Estimates for ideal, clean interfaces

ML-estimated r²SCAN+rVV10 run on FeRh (110)/SiO2 (001) (P41212) junction (remark: this method failed a lab check: work of separation) finished: work of separation = 2.2 J/m²
ML-estimated r²SCAN+rVV10 run on P6/mmm YB2(10-10) on Pbam Y4C5(110) finished: work of separation = 3.6 J/m²
ML-estimated r²SCAN+rVV10 run on SiO2 (001) (P41212)/ScTaO4 (110) junction finished: work of separation = 2.2 J/m²
ML-estimated r²SCAN+rVV10 run on Ag(001) on KCl(001) (rock salt structure) (remark: this method failed a lab check: a work of adhesion's change between two substrates) finished: work of separation = 0.4 J/m²
ML-estimated r²SCAN+rVV10 run on LuPd (110)/PdAs2 (100) junction finished: work of separation = 2.5 J/m²
ML-estimated r²SCAN+rVV10 run on Fm-3m Co2FeAl(110) on R-3m Y2C(10-14) finished: work of separation = 2.4 J/m²
ML-estimated r²SCAN+rVV10 run on Cmmm Ta5B6(010) on I4/mmm TiAl3(112) finished: work of separation = 5.1 J/m²
ML-estimated r²SCAN+rVV10 run on Si2N2O (110)/Bi2Sn2O7 (110) junction finished: work of separation = 1.5 J/m²
ML-estimated r²SCAN+rVV10 run on ZrW2 (100)/CaO (100) junction (remark: this method failed a lab check: work of separation) finished: work of separation = 1.4 J/m²
ML-estimated r²SCAN+rVV10 run on WC (10-10)/Nb5Si3 (100) junction finished: work of separation = 4.4 J/m²
ML-estimated r²SCAN+rVV10 run on Ti5Si3 (10-11)/HfB2 (10-11) junction finished: work of separation = 3.7 J/m²
ML-estimated r²SCAN+rVV10 run on Nb2GaC (0001)/Hf3Ge (100) junction finished: work of separation = 4.1 J/m²
ML-estimated r²SCAN+rVV10 run on ZnTiO3 (0001) covered by Pd (001) (remark: this method failed a lab check: a work of adhesion's change between two substrates) finished: work of separation = 1.3 J/m²
ML-estimated r²SCAN+rVV10 run on Pnma SnSe(100) on F-43m CdS(110) finished: work of separation = 0.4 J/m²
ML-estimated r²SCAN+rVV10 run on I-42d CuAlS2(101) on Pnnm RuP2(010) finished: work of separation = 1 J/m²
ML-estimated r²SCAN+rVV10 run on ScRh3 (111)/HfIr3 (111) junction finished: work of separation = 5.4 J/m²
ML-estimated r²SCAN+rVV10 run on TaC (100)/Ti5Al2C3 (0001) junction finished: work of separation = 3.9 J/m²
ML-estimated r²SCAN+rVV10 run on P-6m2 NbN(10-12) on P4/mbm Mo3B2(110) finished: work of separation = 4.7 J/m²
ML-estimated r²SCAN+rVV10 run on Pm-3m MgAu(111) on P63/mcm Hf5Si3(0001) finished: work of separation = 3.5 J/m²
ML-estimated r²SCAN+rVV10 run on Zr (10-10)/ScB12 (100) junction finished: work of separation = 5.2 J/m²
ML-estimated r²SCAN+rVV10 run on NbIr (101)/AlGaAs2 (112) [zincblende (110)] junction (remark: this method failed a lab check: work of separation) finished: work of separation = 2.4 J/m²
ML-estimated r²SCAN+rVV10 run on Ag (100)/Pd4Se (001) junction finished: work of separation = 2.7 J/m²
ML-estimated r²SCAN+rVV10 run on Nb5Te4 (110)/Ga (111) junction finished: work of separation = 0.9 J/m²
ML-estimated r²SCAN+rVV10 run on Pd (110)/Mo5Si3 (110) junction finished: work of separation = 4.9 J/m²